These calculated values have been blurred a little, so none is exact.

Within the approximate r2SCAN+rVV10 with HSE06 band edges approximation, the ΔE$_c$ (top layer relative to the bottom layer) for GaTe on HgI2 takes the value about 0.34 eV.
In the case of Sn_Ge at the GaAs/Ge(001) heterointerface (2D concentration of 0.78×10¹⁴ atoms per cm²), the change in the band discontinuities (GaAs minus germanium) from approximate r²SCAN is -0.01 eV.
Approximate HSE06 with spin–orbit coupling predicts the ΔE$_v$ (first layer relative to the second layer) for the interface of Ga$_{0.6875}$In$_{0.3125}$As with GaSb$_{0.875}$P$_{0.125}$, coherently strained to (110)-oriented InP to be about -0.7 eV.
Based on approximate r2SCAN+rVV10 with HSE06 band edges, the n-type SBH for R$\bar{3}$m Bi$_3$Se$_4$(0001)/Fd$\bar{3}$m La$_2$Hf$_2$O$_7$(110) (remark: this method failed a lab check: a barrier's change between two metals on one substrate) is estimated at 4.04 eV.
With the approximate HSE06 with spin–orbit coupling functional, the electron injection barrier shift for a-Ti$_{0.33}$(Si,Ge)0.67/Si$_{0.5}$Ge$_{0.5}$ (contact sample 1, dopant: Sb on Ge, plane 2, site 4, NN: 3 Ge, 1 Si) works out to about -0.60 eV.
Here the trap level E$_t$ − E$_v$ (-1/-2) for the C–C complex (C$_{O}$–C$_{O}$) in HfO$_2$ (Pca2$_1$, #29) (remark: a level of C_O–C_O may be missing) is given by approximate r²SCAN as about 3.70 eV.
For Fe in place of Al or Ga at the interface of Al0.25Ga0.75As on GaAs(001) (1.56×10¹⁴ per cm²), approximate HSE06 gives the segregation energy from bulk GaAs as about 0.0 eV.
